These calculated values have been blurred a little, so none is exact

β-Ga2O3, interstitial Li in the first coordination shell of a single S atom replacing O by approximate HSE06 (remark: S_O–Li_i(+5) may not be converged; S_O(+4) may not be converged; the host may rearrange around S_O(+4)) -> binding energy (attraction positive) for S_O(+4) + Li_i(+1) → S_O–Li_i(+5) -0.93 eV
monoclinic HfO2 (P21/c), vacant O site and the O monovacancy side by side by approximate HSE06 -> transition level below conduction band (+2/+1) 2.02 eV
bulk hexagonal BN, 0 state of the S interstitial by approximate r2SCAN -> migration enthalpy (within the (0 0 1) plane) 0.25 eV
m-ZrO2, Al replacing a Zr atom by approximate HSE06 (remark: the host may rearrange around Al_Zr(+1)) -> ε(+1/0) − E_V 0.57 eV
HfZrO4 (Pc), complex of a Ta atom occupying a Hf site and substitutional Y on the Zr sublattice, an ordered alloy by approximate HSE06 (remark: some electrons of Ta_Hf–Y_Zr(-3) may be the host's own) -> location of ε(-1/-3) above the valence band edge 5.54 eV
wurtzite AlN (P63mc), Sc on Al's site next to a vacancy of N by approximate HSE06 (remark: at or just beyond a band edge in HSE06) -> ε(-2/-3) above the valence band maximum 6.17 eV
α-quartz SiO2, nearest-neighbor pair of phosphorus on the silicon site and an arsenic atom occupying a silicon site by approximate HSE06 (remark: the host may rearrange around As_Si–P_Si(0)) -> complex binding energy, As_Si(-1) + P_Si(+1) → As_Si–P_Si(0) 1.97 eV
α-GaN, Ca on Ga's site by approximate HSE06 -> +1/0 thermodynamic level (from VBM) -0.31 eV
4H-SiC, vacant silicon site beside a carbon atom occupying a silicon site by approximate HSE06 (remark: C_Si–v_Si can rearrange into a lower defect) -> 0/-1 charge-state transition energy above the VBM 1.34 eV
cubic Y2O3, Ca at a site normally held by Y directly beside Zr on the Y sublattice by approximate HSE06 -> binding energy (positive if they attract) (Fermi level at mid-gap) 0.49 eV